Surrogate-model predictions

At the estimated HSE06 level, the complex formed by Ti incorporated on the Ga sublattice and Si incorporated on the In sublattice in CuAu-type InGaAs2 (ordered alloy phase) shows an E_bind (Si_{In}• + Ti_{Ga}• ⇌ (Si_{In}–Ti_{Ga})••, positive = bound) of -0.29 eV.

At the ML-estimated HSE06 level, N on Si's site next to interstitial K in diamond cubic Si in Fd-3m shows an E_bind (N_{Si}′ + K_{i}• ⇌ (N_{Si}–K_{i})×, positive = bound) of 1.21 eV.

According to ML-HSE06, the complex formed by Sc incorporated on the Sr sublattice and B incorporated on the Ti sublattice in antiferrodistortive SrTiO3 has an E_bind (B_{Ti}′ + Sc_{Sr}• ⇌ (B_{Ti}–Sc_{Sr})×, positive = bound) of 0.05 eV.

At the surrogate HSE06 level, diffusion of interstitial S in Al1 As1 (q = +2) shows a migration barrier of 1.36 eV.

According to ML-HSE06, the complex formed by a Mn interstitial and a P monovacancy in Ga1 P1 has an E_bind (E_F at midgap, positive = bound) of 2.14 eV.

At the ML-estimated HSE06 level, the complex formed by C incorporated on the Si sublattice and B incorporated on the Si sublattice in β-Si3N4 shows an E_bind (B_{Si}′ + C_{Si}× ⇌ (B_{Si}–C_{Si})′, positive = bound) of 0.07 eV.

According to ML-predicted HSE06, the complex formed by a Co interstitial and a substitutional Si impurity in diamond (C) has an E_bind (E_F at the CBM, positive = bound) of 0.75 eV.

At the surrogate HSE06 level, the complex formed by a Cu interstitial and Ag incorporated on the Si sublattice in zircon (ZrSiO4) (remark: shallow levels aren't counted) shows a charge-state transition level (2+/1+) referenced to the VBM of 0.63 eV.

At the surrogate r²SCAN level, As migration by the vacancy mechanism in Al2O3 in R-3c (corundum, on O's site, paired with a vacancy of O, charge -1) shows a migration barrier of 4.67 eV.

At the ML-r²SCAN level, diffusion of interstitial H in anatase TiO2 (q = -1) shows a migration barrier of 0.72 eV.

At the ML-HSE06 level, the complex formed by a Cl interstitial and I incorporated on the C sublattice in 4H-SiC shows an E_bind (I_{C}••• + Cl_{i}• ⇌ (I_{C}–Cl_{i})••••, positive = bound) of -1.28 eV.

According to surrogate HSE06, the complex formed by a F interstitial and a W monovacancy in 2H-WSe2 (remark: shallow levels aren't counted) has a charge-state transition level (1-/2-) referenced to the VBM of 0.99 eV.

At the estimated HSE06 level, the complex formed by Ta incorporated on the Hf sublattice and Lu incorporated on the Hf sublattice in Hf1 O2 in Pca21, no. 29 shows an E_bind (Lu_{Hf}′ + Ta_{Hf}× ⇌ (Lu_{Hf}–Ta_{Hf})′, positive = bound) of 0.1 eV.

According to surrogate HSE06, the complex formed by a Hf monovacancy and As incorporated on the Hf sublattice in Hf1 O4 Zr1 in Pc, no. 7 (ordered alloy phase) (remark: shallow levels aren't counted) has a charge-state transition level (5-/7-) referenced to the VBM of 5.32 eV.

According to surrogate HSE06, the complex formed by Li incorporated on the B sublattice and Al incorporated on the B sublattice in cubic BAs in F-43m, no. 216 (remark: shallow levels aren't counted) has a charge-state transition level (0/1-) referenced to the VBM of 0.55 eV.

According to ML-predicted HSE06, the complex formed by Re incorporated on the Zr sublattice and Ca incorporated on the Zr sublattice in m-ZrO2 (remark: shallow levels aren't counted) has a charge-state transition level (1-/2-) referenced to the VBM of 4.1 eV.